Al0.8125Ga0.1875As–Ge0.9375Sn0.0625 heterointerface on a (001) GaAs substrate / ML-HSE06+SOC (remark: this method failed a lab check) / conduction band offset of Ge0.9375Sn0.0625 with respect to Al0.8125Ga0.1875As: -0.2 eV
Mg0.3125Zn0.6875O/GaN on AlN(0001) / ML-HSE06+SOC (remark: this method failed a lab check) / conduction band offset of GaN with respect to Mg0.3125Zn0.6875O: 0.0 eV
GaAs0.6875Sb0.3125/Al0.1875Ga0.8125As0.75P0.25 on AlAs0.75P0.25(001) / ML-HSE06+SOC (remark: this method failed a lab check) / conduction band offset of Al0.1875Ga0.8125As0.75P0.25 with respect to GaAs0.6875Sb0.3125: 0.2 eV
In0.125Al0.875As–In0.4375Al0.5625Sb heterointerface on a (001) GaSb substrate / ML-HSE06+SOC (remark: this method failed a lab check) / conduction band offset of In0.4375Al0.5625Sb with respect to In0.125Al0.875As: 0.5 eV
CdTe–Hg0.375Mg0.625Se0.8125Te0.1875 heterointerface on a (001) InAs substrate / ML-HSE06+SOC (remark: this method failed a lab check) / conduction band offset of Hg0.375Mg0.625Se0.8125Te0.1875 with respect to CdTe: -0.5 eV
InAs–Al0.25Ga0.75Sb heterointerface on a (001) In0.4375Al0.5625Sb substrate / ML-HSE06+SOC (remark: this method failed a lab check) / conduction band offset of Al0.25Ga0.75Sb with respect to InAs: 0.9 eV
In0.4375Al0.5625Sb–Cd0.875Mg0.125S0.8125Te0.1875 heterointerface on a (001) InAs substrate / ML-HSE06+SOC (remark: this method failed a lab check) / conduction band offset of Cd0.875Mg0.125S0.8125Te0.1875 with respect to In0.4375Al0.5625Sb: -0.9 eV
In0.25Ga0.75As0.3125Sb0.6875–InAs heterointerface on a (110) GaSb substrate / ML-HSE06+SOC (remark: this method failed a lab check) / conduction band offset of InAs with respect to In0.25Ga0.75As0.3125Sb0.6875: -0.5 eV
Si0.78125Ge0.21875/Ge on Si0.5Ge0.5(001) / ML-HSE06+SOC (remark: this method failed a lab check) / conduction band offset of Ge with respect to Si0.78125Ge0.21875: 0.5 eV
Si0.21875Ge0.78125–Si0.53125Ge0.46875 heterointerface on a (110) In0.49Ga0.51As substrate / ML-HSE06+SOC (remark: this method failed a lab check) / conduction band offset of Si0.53125Ge0.46875 with respect to Si0.21875Ge0.78125: 0.0 eV
In0.5625Al0.4375As0.0625P0.9375–In0.0625Ga0.9375As heterointerface on a (001) GaAs substrate / ML-HSE06+SOC (remark: this method failed a lab check) / conduction band offset of In0.0625Ga0.9375As with respect to In0.5625Al0.4375As0.0625P0.9375: -0.3 eV
AlP0.25Sb0.75/AlSb on In0.25Al0.75Sb(001) / ML-HSE06+SOC (remark: this method failed a lab check) / conduction band offset of AlSb with respect to AlP0.25Sb0.75: 0.4 eV
MgS–In0.1875Al0.375Ga0.4375P heterointerface on a (001) AlAs0.5P0.5 substrate / ML-HSE06+SOC (remark: this method failed a lab check) / conduction band offset of In0.1875Al0.375Ga0.4375P with respect to MgS: -0.3 eV
Al0.3125Ga0.6875Sb–In0.3125Al0.6875As0.125Sb0.875 heterointerface on a (001) In0.875Ga0.125As substrate / ML-HSE06+SOC (remark: this method failed a lab check) / conduction band offset of In0.3125Al0.6875As0.125Sb0.875 with respect to Al0.3125Ga0.6875Sb: 0.1 eV
Al0.4375Ga0.5625As0.9375Sb0.0625–In0.75Ga0.25As0.3125P0.6875 heterointerface on a (001) InP substrate / ML-HSE06+SOC (remark: this method failed a lab check) / conduction band offset of In0.75Ga0.25As0.3125P0.6875 with respect to Al0.4375Ga0.5625As0.9375Sb0.0625: -0.4 eV
In0.625Ga0.375As/In0.3125Al0.6875As0.8125Sb0.1875 on In0.5Ga0.5As(001) / ML-HSE06+SOC (remark: this method failed a lab check) / conduction band offset of In0.3125Al0.6875As0.8125Sb0.1875 with respect to In0.625Ga0.375As: 0.9 eV
GaSb–In0.625Al0.375Sb heterointerface on a (001) In0.375Ga0.625As substrate / ML-HSE06+SOC (remark: this method failed a lab check) / conduction band offset of In0.625Al0.375Sb with respect to GaSb: -0.2 eV
In0.0625Al0.125Ga0.8125N/Al0.875Ga0.125N on ZnO(0001) / ML-HSE06+SOC (remark: this method failed a lab check) / conduction band offset of Al0.875Ga0.125N with respect to In0.0625Al0.125Ga0.8125N: 1.1 eV
Zn0.125Cd0.1875Mg0.6875S–Hg0.0625Mg0.9375S0.625Se0.375 heterointerface on a (001) GaAs substrate / ML-HSE06+SOC (remark: this method failed a lab check) / conduction band offset of Hg0.0625Mg0.9375S0.625Se0.375 with respect to Zn0.125Cd0.1875Mg0.6875S: -0.1 eV
In0.0625Al0.9375N–Al0.8125Ga0.1875N heterointerface on a (10−10) InN substrate / ML-HSE06+SOC (remark: this method failed a lab check) / conduction band offset of Al0.8125Ga0.1875N with respect to In0.0625Al0.9375N: 0.0 eV
In0.8125Al0.1875As/In0.6875Ga0.3125As0.375Sb0.625 on GaAs(001) / ML-HSE06+SOC (remark: this method failed a lab check) / conduction band offset of In0.6875Ga0.3125As0.375Sb0.625 with respect to In0.8125Al0.1875As: 0.0 eV
In0.0625Al0.9375As0.8125P0.1875–Hg0.0625Cd0.9375S heterointerface on a (001) GaAs substrate / ML-HSE06+SOC (remark: this method failed a lab check) / conduction band offset of Hg0.0625Cd0.9375S with respect to In0.0625Al0.9375As0.8125P0.1875: -0.9 eV
Hg0.6875Mg0.3125Te–Cd0.6875Mg0.3125Te heterointerface on a (001) CdTe substrate / ML-HSE06+SOC (remark: this method failed a lab check) / conduction band offset of Cd0.6875Mg0.3125Te with respect to Hg0.6875Mg0.3125Te: 0.8 eV
In0.0625Al0.9375As0.3125Sb0.6875/In0.75Al0.25As0.125P0.875 on InP(001) / ML-HSE06+SOC (remark: this method failed a lab check) / conduction band offset of In0.75Al0.25As0.125P0.875 with respect to In0.0625Al0.9375As0.3125Sb0.6875: -0.3 eV